Estimates, from a fitted model

Key facts about K2Ni0.2Pb0.8O2
• ML-estimated melting point: 1000 K